These calculated values have been blurred a little, so none is exact.

Applied to diffusion of the Be_Al-Va_Al complex in θ-aluminum oxide (q = -4) (remark: The guest and the vacancy have formal charges of one sign, so they may repel, and be kept together only by the definition), approximate DFT-HSE06 gives the highest saddle-point energy for solute jumps as 2.18 eV.
Within approximate DFT-HSE06, the highest saddle-point energy for solute jumps for diffusion of the As_Si-Va_Si complex in silicon (q = 0, unpaired electrons: 1) comes to about 1.18 eV.
Property: highest saddle-point energy for solute jumps; system: Ni migration by the vacancy mechanism in ZnO (P63mc, wurtzite, on Zn's site, paired with a vacancy of Zn, charge -2, unpaired electrons: 2); approximate DFT-HSE06 value: about 0.61 eV.
Going by approximate DFT-r2SCAN, the highest saddle-point energy for solute jumps for diffusion of the Sn_Ge-Va_Ge complex in rutile germania (q = -4) should be about 2.50 eV.
The approximate DFT-HSE06 value of the highest saddle-point energy for solute jumps for diffusion of the Cl_S-Va_S complex in bulk 2H-tungsten disulfide (q = +1) (remark: At the highest saddle the closed shell isn't the lowest electronic state) is about 3.39 eV.
The highest saddle-point energy for solute jumps that approximate DFT-HSE06 assigns to diffusion of the C_N-Va_N complex in orthorhombic disilicon dinitride oxide (q = 0) is 4.79 eV.
The short answer is that the approximate DFT-r2SCAN highest saddle-point energy for solute jumps for Na migration by the vacancy mechanism in ZnS (F-43m, zinc-blende, on Zn's site, paired with a vacancy of Zn, charge -3) (remark: The guest and the vacancy have formal charges of one sign, so they may repel, and be kept together only by the definition; In r2SCAN a form with the empty site further from the guest, or the host further rearranged, lies up to 0.3 eV below the lowest compact form; The r2SCAN search in 216 sites also met a path whose top is at only about 0.9 eV) is 0.49 eV.
Here the highest saddle-point energy for solute jumps for diffusion of the Ga_Al-Va_Al complex in aluminum nitride (q = -3) is given by approximate DFT-r2SCAN as 2.03 eV.
Note on diffusion of the P_N-Va_N complex in titanium nitride: highest saddle-point energy for solute jumps with approximate DFT-r2SCAN is about 3.32 eV.
The entry for diffusion of the Ag_Ni-Va_Ni complex in orthorhombic nickel monosilicide records the approximate DFT-r2SCAN highest saddle-point energy for solute jumps as about 1.22 eV.
